Surrogate-model predictions

[ML-estimated HSE06] monoclinic HfO2, first-neighbour pair formed by a single Cd atom replacing Hf and C on the O sublattice: binding energy evaluated at mid-gap = 3.05 eV